Surrogate-model predictions for real and hypothetical materials.

Th3AsN3 in R-3, nitrogen on the thorium site (N_Th) | ML-r²SCAN with HSE06 band edges (remark: further charges may be stable) | (0/-1) charge transition level above the VBM: 0.62 eV
Ga4SnO7 in Pmn21, Ti on Ga's site | ML-hybrid DFT (HSE06) (remark: further charges may be stable) | (0/-1) charge transition level above the VBM: 4.05 eV
C12H7Cl3 in Cc, Zr on C's site | ML-r²SCAN+rVV10 with HSE06 band edges (remark: further charges may be stable) | (0/-1) charge transition level above the VBM: 3.12 eV
MgCd3Te4 in P-43m, lithium incorporated on the magnesium sublattice (Li_Mg) | ML-r²SCAN+rVV10 with HSE06 band edges (remark: further charges may be stable) | (0/-1) charge transition level above the VBM: 0.12 eV
YCu3Sc2S6 in P31m, scandium monovacancy (V_Sc) | ML-hybrid DFT (HSE06) (remark: further charges may be stable) | (0/-1) charge transition level above the VBM: 0.13 eV
CaGa2Se4 in Cccm, Ga on Ca's site | ML-DD-RSH-CAM (remark: further charges may be stable) | (0/-1) charge transition level above the VBM: 1.32 eV
BaLaAuTeSe2 in Cmcm, arsenic incorporated on the selenium sublattice (As_Se) | ML-r²SCAN+rVV10 with HSE06 band edges (remark: further charges may be stable) | (0/-1) charge transition level above the VBM: 0.27 eV
InAlSb2 in I-42d, zinc incorporated on the indium sublattice (Zn_In) | ML-DD-RSH-CAM (remark: further charges may be stable) | (0/-1) charge transition level above the VBM: 0.00 eV
Mg2TeSe in Cm, tellurium monovacancy (V_Te) | ML-r²SCAN+rVV10 with HSE06 band edges (remark: further charges may be stable) | (0/-1) charge transition level above the VBM: 2.86 eV
barium hexafluoroarsenate in P1, carbon incorporated on the arsenic sublattice (C_As) | ML-r²SCAN+rVV10 with HSE06 band edges (remark: further charges may be stable) | (0/-1) charge transition level above the VBM: 4.04 eV
FrSr2Zn3H21C27O12 in C2/c, O vacancy | ML-r²SCAN+rVV10 with HSE06 band edges (remark: further charges may be stable) | (0/-1) charge transition level above the VBM: 4.95 eV
K3Ga2As3 in P21/m, Ti on Ga's site | ML-hybrid DFT (HSE06) (remark: further charges may be stable) | (0/-1) charge transition level above the VBM: 1.39 eV